- Cu2ZnGeTe3S (space group Cm), N on S's site: ML-hybrid DFT (HSE06) (remark: further charges may be stable) E_CBM - E(0/-) 0.43 eV